Estimates from a network trained on simulations for known or invented materials (not first-principles results):

According to ML-r²SCAN+rVV10, a (112̄0) slab of NiGa intermetallic (No. 194) has a vacuum work function of 4.8 eV.

At the ML-r²SCAN+rVV10 level, the (130) surface of Rh4PS2 (Cmcm) shows a vacuum work function of 5.0 eV.